Properties predicted by machine learning (not calculations):

| crystal | functional | remark | hole barrier from the first layer into the second [eV] |
|---|---|---|---|
| In₀.₁₂₅Al₀.₆₈₇₅Ga₀.₁₈₇₅P/Al₀.₃₇₅Ga₀.₆₂₅As (substrate: Al₀.₉₃₇₅Ga₀.₀₆₂₅Sb(110)) | ML-HSE06 + spin-orbit coupling | this method failed a lab check | -0.38 |